# Machine-learning estimates for known or invented materials (not calculations)

ML-HSE run on LaSi3As5 (space group R3m) finished: estimated bandgap energy = 0.1 eV
ML-HSE run on cobalt telluride (Co2Te3) (space group Pbcn) finished: estimated bandgap energy = 0.0 eV
ML-HSE run on C7H7Zr2NdO8 (space group P-1) (remark: 4f levels left out) finished: estimated bandgap energy = 4.6 eV
ML-HSE run on AgIn2Bi intermetallic (space group R3m) finished: estimated bandgap energy = 0.0 eV
ML-HSE run on chromium oxide (Cr5O9) (space group C2/c) finished: estimated bandgap energy = 0.0 eV
ML-G0W0 with spin-orbit coupling run on InCdAsTe (space group P4) finished: estimated bandgap energy = 0.7 eV
ML-HSE run on strontium metaphosphate (SrP2O6) (space group P63/mcm) finished: estimated bandgap energy = 7.2 eV
ML-HSE run on potassium thallium platinum oxide (K3Tl3PtO8) (space group R-3m) finished: estimated bandgap energy = 2.2 eV